Compound & Symmetry & Case & Functional & Remark & Result \\
\hline
amorphous Ta$_{0.83}$Sc$_{0.17}$O$_{2.33}$ & - & - & ML-r²SCAN with HSE06's shift & a learned potential made the glass; this method failed a lab check & estimated Tauc bandgap E$_g$ 4.72 eV \\
Fe$_7$CoO$_{12}$ & Pnnm & - & ML-DFT-r2SCAN & - & E$_f$ -1.61 eV/atom \\
Hf$_3$MoN$_6$ & Ia$\bar{3}$ & (111) surface plane & ML-DFT-r2SCAN & - & IP 5.38 eV \\
amorphous Al$_{0.13}$Te$_{0.1}$S$_{0.77}$ & - & - & ML-DFT-HSE06 & a learned potential made the glass & estimated energy gap excluding band tails 2.05 eV \\
Ag$_3$Co(PO$_4$)$_2$ & P$\bar{1}$ & - & ML-r²SCAN+U and HSE06 & - & electronic part of the relative permittivity (ε$_{el}$) 4.14 \\
Cs$_2$KTlBi$_2$ & Ibam & - & ML-DFT-HSE06 & - & estimated bandgap 0.44 eV \\
In(001) contact on PbO(100) & - & - & ML-r²SCAN+rVV10 with HSE06 band edges & this method failed a lab check & n-type SBH 1.12 eV \\
Cu$_3$P$_3$Pt$_3$Rh$_4$Se$_2$ & P2/m & neutral Cu-site vacancy, Cu-rich & ML-DFT-r2SCAN & - & defect formation energy 0.37 eV \\
Be4MnSe5 & Cm & - & ML-r²SCAN+rVV10 & - & effective hole mass 1.10 m_0 \\
Ta$_3$Nb$_3$V$_4$Te$_8$ & P2$_1$3 & - & ML-evGW0 & - & estimated bandgap 0.69 eV \\
SrV$_2$O$_6$(001)/ZnGa$_2$O$_4$(110) interface, lattice match 2 & - & - & ML-r²SCAN+rVV10 & this method failed a lab check & work of separation W$_{sep}$ 1.15 J m⁻² \\
HfO$_2$ & I4$_1$/amd & (101) surface plane & an ML model of the study of adsorption in HSE06 (starting from r²SCAN's structures) & - & energy of adsorption of NH$_3$ from the Heyd–Scuseria–Ernzerhof (HSE06) functional -0.81 eV \\
KCu$_3$Pd$_3$ & R$\bar{3}$ & - & ML-DFT-r2SCAN & - & B$_0$ 68 GPa \\
VAu2 on ZnO(0001) & - & - & ML-DFT-r2SCAN & - & specific interface energy γ$_i$ -0.05 J m⁻² \\
Sc$_3$Ni$_3$Al$_2$Te & P6$_3$ & - & ML-DFT-r2SCAN & - & unscreened plasma frequency 2.48 eV \\
amorphous Ge$_{0.11}$Sb$_{0.39}$Te$_{0.43}$Se$_{0.07}$ & - & - & ML-r²SCAN with HSE06's shift & a learned potential made the glass; this method failed a lab check & estimated Tauc bandgap E$_g$ 0.56 eV \\
TiPt$_8$ contact to AlGaN$_2$(0001) & - & - & ML-r²SCAN with HSE06 band edges & this method failed a lab check & n-type SBH 2.48 eV \\
Ni$_2$Ga$_3$ contact to Si(110) & - & - & ML-r²SCAN with HSE06 band edges & this method failed a lab check & n-type SBH 0.52 eV \\
NdMg$_3$NiSb$_3$ & F$\bar{4}$3m & - & ML-r²SCAN+rVV10 & - & electron band mass 0.56 m_0 \\
Pd3Hf & Pm-3m & (110) surface & ML-DFT-r2SCAN & - & surface energy 2.07 J m⁻² \\
Be3Pb on amorphous HfO2 & - & - & ML-DFT-r2SCAN & a learned potential made the glass & ideal work of separation with unrelaxed surfaces 2.27 J m⁻² \\
Zn2SiGe4O12 & Cc & - & ML-r²SCAN+U & - & E$_f$ -1.99 eV/atom \\
Bi2Te2S & R-3m & Ni on Bi's site & ML-r²SCAN+rVV10 with HSE06 band edges & further charges may be stable & E(0/+) - E$_{VBM}$ 0.01 eV \\
BaSr$_5$CaS$_9$ & P2 & (011) surface plane, from the bulk band edges & ML-DFT-HSE06 & - & IP 4.75 eV \\